## PdSe2O5 (C2/c), F at the O position (FO)
ML-HSE results
remark: further charges may be stable
transition level ε(+/0) measured from the VBM: 1.76 eV

## Mn4Si3O10 (I4/mmm), O self-interstitial (O_i)
ML-HSE results
remark: further charges may be stable
transition level ε(+/0) measured from the VBM: 0.64 eV

## ScGaAs2 (Cmc21), Ga vacancy
ML-r²SCAN with HSE06 band edges results
remark: further charges may be stable
transition level ε(+/0) measured from the VBM: 0.26 eV

## calcium scandium oxide (Cmcm), O vacancy (VO)
ML-DD-RSH-CAM results
remark: further charges may be stable
transition level ε(+/0) measured from the VBM: 5.37 eV

## Sr5C2S12O45 (Cmce), Sr vacancy (VSr)
ML-HSE results
remark: further charges may be stable
transition level ε(+/0) measured from the VBM: 0.44 eV

## CsAuTe (Cmcm), interstitial H
ML-r²SCAN+rVV10 with HSE06 band edges results
remark: further charges may be stable
transition level ε(+/0) measured from the VBM: 0.81 eV

## Sr2TiO4 (Pnma), interstitial Sr
ML-HSE results
remark: further charges may be stable
transition level ε(+/0) measured from the VBM: 5.21 eV

## In2Sr4O7 (P21/c), Sr on the In site (SrIn)
ML-r²SCAN with HSE06 band edges results
remark: further charges may be stable
transition level ε(+/0) measured from the VBM: 0.63 eV

## AcLaK2Te4 (P2/m), La on the K site (LaK)
ML-HSE results
remark: further charges may be stable
transition level ε(+/0) measured from the VBM: 2.25 eV

## Cd2HgSeS2 (Cmc21), F at the S position (FS)
ML-HSE results
remark: further charges may be stable
transition level ε(+/0) measured from the VBM: 1.39 eV

## lutetium vanadate (I41/a), interstitial Cu atom (Cu_i)
ML-DD-RSH-CAM results
remark: further charges may be stable
transition level ε(+/0) measured from the VBM: 3.74 eV

## CuBiO2 (P21/m), vanadium at the Bi position
ML-HSE results
remark: further charges may be stable
transition level ε(+/0) measured from the VBM: 0.90 eV

## BiTe2 (C2/m), Br at the Te position (BrTe)
ML-r²SCAN+rVV10 with HSE06 band edges results
remark: further charges may be stable
transition level ε(+/0) measured from the VBM: 0.65 eV

## BaS3 (P-421m), As on S's site
ML-HSE results
remark: further charges may be stable
transition level ε(+/0) measured from the VBM: 0.44 eV

## SrHf4P6O24 (R-3), Hf on the Sr site (HfSr)
ML-r²SCAN with HSE06 band edges results
remark: further charges may be stable
transition level ε(+/0) measured from the VBM: 4.87 eV

## GeAsSe (Pnna), Cl at the Se position (ClSe)
ML-r²SCAN+rVV10 with HSE06 band edges results
remark: further charges may be stable
transition level ε(+/0) measured from the VBM: 1.52 eV

## ordered CuIn0.5Al0.5S2 (I-4), Mg at the Cu position (MgCu)
ML-HSE results
remark: further charges may be stable
transition level ε(+/0) measured from the VBM: 2.02 eV

## AlGaSrO4 (P4/nbm), Al on the Ga site (AlGa)
ML-r²SCAN with HSE06 band edges results
remark: further charges may be stable
transition level ε(+/0) measured from the VBM: 0.76 eV

## CaBeSe2 (Pna21), Ca on Se's site
ML-r²SCAN with HSE06 band edges results
remark: further charges may be stable
transition level ε(+/0) measured from the VBM: 2.75 eV

## Zr3La4O12 (P1), Cl at the O position (ClO)
ML-HSE results
remark: further charges may be stable
transition level ε(+/0) measured from the VBM: 4.41 eV

## cadmium diarsenide (I4122), Mo at the As position (MoAs)
ML-HSE results
remark: further charges may be stable
transition level ε(+/0) measured from the VBM: 0.62 eV

## CaO (Fm-3m), Tm on Ca's site
ML-HSE results
remark: further charges may be stable; 4f levels left out
transition level ε(+/0) measured from the VBM: 5.42 eV

## MgNb2O6 (Pbcn), interstitial Nb
ML-DD-RSH-CAM results
remark: further charges may be stable
transition level ε(+/0) measured from the VBM: 4.63 eV

## cadmium monosulfide (F-43m), In at the Cd position (InCd)
ML-r²SCAN with HSE06 band edges results
remark: further charges may be stable
transition level ε(+/0) measured from the VBM: 2.08 eV